Predictions of a model fitted to DFT for possibly hypothetical materials (not simulated directly)

When amorphous As47Se43Te10 is calculated with an ML model of a learned potential, the mass density (ρ) is 4.46 g/cc.
We ran ML-r2SCAN meta-GGA on CaLa2Ir9 in R-3m and found that its formation energy per atom is -0.49 eV per atom.
We ran ML-r2SCAN meta-GGA on Mg<sub>2</sub>Mo<sub>3</sub>AuO<sub>12</sub> in P6/mmm and found that its compression modulus is 56 GPa.
We ran ML-HSE06+SOC on the junction between AlSb and Ga<sub>0.625</sub>Al<sub>0.375</sub>Sb on AlP<sub>0.125</sub>Sb<sub>0.875</sub>(001) (remark: this method failed a lab check) and found that its E<sub>c</sub>(Al<sub>0.375</sub>Ga<sub>0.625</sub>Sb) - E<sub>c</sub>(AlSb) is -0.05 eV.
When PaOs2 in C2221 is calculated with ML-r2SCAN meta-GGA, the shear modulus μ is 38.2 GPa.
When TlGeCN in Pbcm is calculated with ML-r2SCAN meta-GGA, the shear modulus μ is 33.5 GPa.
We ran ML-r2SCAN meta-GGA on amorphous SiO<sub>2</sub>/HfO<sub>2</sub> with a mixed-oxide dipole layer (75% Ta, 25% Pb) (remark: a learned potential made the glass; this method failed a lab check; the HfO2 is largely crystalline) and found that its Vth change is -0.377 V.
When the junction between Sn<sub>0.125</sub>Ge<sub>0.875</sub> and Ge<sub>0.75</sub>Si<sub>0.25</sub> on Si(110) is calculated with ML-HSE06+SOC (remark: this method failed a lab check), the E<sub>v</sub>(Ge<sub>0.875</sub>Sn<sub>0.125</sub>) - E<sub>v</sub>(Si<sub>0.25</sub>Ge<sub>0.75</sub>) is 0.55 eV.
We ran ML-r2SCAN+U on Ti<sub>13</sub>BeSe<sub>6</sub>O<sub>38</sub> in C2/m (remark: without LO-TO splitting) and found that its highest-frequency Γ mode without LO–TO splitting is 976 cm^-1.
We ran ML-r2SCAN+U on Ca<sub>2</sub>WF<sub>8</sub> in C2/m and found that its effective mass of electrons is 15.4 m_e.
We ran ML-r2SCAN and r2SCAN+rVV10 on AsH<sub>18</sub>AuC<sub>14</sub>N<sub>8</sub> in Amm2 and found that its total (electronic + ionic) dielectric constant is 3.72.
When Sr<sub>3</sub>MnSn<sub>2</sub>O<sub>9</sub> in P-3m1 is calculated with ML-GW (G0W0 from HSE06), the estimated E<sub>g</sub> is 3.42 eV.
When La<sub>2</sub>CuSbS<sub>5</sub> in Pnma is calculated with ML-r2SCAN+rVV10, the total (electronic + ionic) dielectric constant is 33.4.
We ran ML-r2SCAN+rVV10 on glassy Zr<sub>0.86</sub>Al<sub>0.1</sub>B<sub>0.04</sub>O<sub>1.4</sub>N<sub>0.35</sub> (remark: a learned potential made the glass) and found that its mass density (ρ) is 5.28 g/cc.
When the Im-3m W (110)/I4<sub>1</sub>/amd Mo<sub>2</sub>N (101) interface is calculated with ML-r2SCAN+rVV10 (remark: this method failed a lab check), the work per unit area to separate the interface into two free surfaces is 5.42 J/m2.
When ZnSe/Al0.875Ga0.125As0.8125Sb0.1875 on GaAs0.1875Sb0.8125(001) is calculated with ML-HSE06+SOC (remark: this method failed a lab check), the E<sub>v</sub>(ZnSe) - E<sub>v</sub>(Al<sub>0.875</sub>Ga<sub>0.125</sub>As<sub>0.8125</sub>Sb<sub>0.1875</sub>) is -0.63 eV.
We ran ML-r2SCAN+rVV10 with HSE06 band edges on a P6<sub>3</sub>/mmc Ru (10-10)/P6<sub>3</sub>/mmc WS<sub>2</sub> (0001) Schottky contact (remark: this method failed a lab check) and found that its electron injection barrier is 0.70 eV.
When interstitial H in DyNbO4 in P2/c is calculated with ML-DD-RSH-CAM (remark: further charges may be stable; 4f levels left out), the (0/-1) level relative to the valence band maximum is 5.07 eV.
We ran ML-r2SCAN+rVV10 with HSE06 band edges on a P6/mmm YB<sub>2</sub> (11-20)/P-4m2 Ga<sub>2</sub>AsP (112) [zincblende (110)] Schottky contact (remark: this method failed a lab check) and found that its electron injection barrier is 0.95 eV.
When the (001) surface of Pd4Pt9 in C2/m is calculated with an ML model of the study of adsorption in HSE06 (starting from r2SCAN's structures), the DFT-HSE06 adsorption energy of atomic nitrogen is 0.95 eV.
When TiSn<sub>3</sub>Ge<sub>2</sub>O<sub>12</sub> in P2 is calculated with ML-HSEsol, the estimated E<sub>g</sub> is 3.87 eV.
When amorphous Si0.8B0.2O1.63N0.18 on InAlAs2 is calculated with ML-r2SCAN with hybrid band edges (remark: a learned potential made the glass; this method failed a lab check), the CBO (Si<sub>0.8</sub>B<sub>0.2</sub>O<sub>1.63</sub>N<sub>0.18</sub> relative to InAlAs<sub>2</sub>) is 3.50 eV.
We ran ML-r2SCAN meta-GGA on CH<sub>7</sub>CuN<sub>9</sub> in P1 and found that its effective mass of electrons is 20.7 m_e.
When the junction between Al<sub>0.5</sub>In<sub>0.5</sub>Sb and In<sub>0.25</sub>Al<sub>0.75</sub>As<sub>0.1875</sub>Sb<sub>0.8125</sub> on InAs(001) is calculated with ML-HSE06+SOC (remark: this method failed a lab check), the E<sub>c</sub>(In<sub>0.25</sub>Al<sub>0.75</sub>As<sub>0.1875</sub>Sb<sub>0.8125</sub>) - E<sub>c</sub>(In<sub>0.5</sub>Al<sub>0.5</sub>Sb) is 0.10 eV.
We ran ML-r2SCAN+rVV10 on C11H10GaF2IN2 in P-1 and found that its effective mass of electrons is 6.1 m_e.
When BaFe<sub>2</sub>N<sub>2</sub> in Pmmn is calculated with ML-r2SCAN meta-GGA, the direction-averaged coefficient of linear thermal expansion (CLTE) at room temperature is 10.1 ppm/K.
We ran ML-r2SCAN meta-GGA on SrNiPdAs<sub>2</sub> in P4/nmm (remark: without LO-TO splitting) and found that its highest-frequency Γ mode without LO–TO splitting is 234 cm^-1.
We ran ML-r2SCAN+rVV10 on Ba<sub>8</sub>Bi<sub>4</sub>OF<sub>2</sub> in I4/mmm and found that its estimated E<sub>g</sub> is 0.63 eV.
We ran ML-r2SCAN meta-GGA on a neutral N vacancy (V<sub>N</sub>) in AlIn<sub>4</sub>N<sub>3</sub> in P6<sub>3</sub>/mmc (N-rich) and found that its energy of formation is 0.57 eV.
We ran ML-HSE06+SOC on the junction between Ga<sub>0.625</sub>Al<sub>0.375</sub>N and Zn<sub>0.8125</sub>Mg<sub>0.1875</sub>O on AlN(0001) (remark: this method failed a lab check) and found that its E<sub>c</sub>(Mg<sub>0.1875</sub>Zn<sub>0.8125</sub>O) - E<sub>c</sub>(Al<sub>0.375</sub>Ga<sub>0.625</sub>N) is -0.64 eV.
We ran ML-r2SCAN+rVV10 on the P-3m1 Sb<sub>2</sub>Te (0001)/I4<sub>1</sub>/amd NbBO<sub>4</sub> (100) interface (remark: this method failed a lab check) and found that its work per unit area to separate the interface into two free surfaces is 0.34 J/m2.
When Sc<sub>4</sub>Ni<sub>2</sub>Zn in R-3m is calculated with ML-r2SCAN meta-GGA, the shear modulus μ is 33.0 GPa.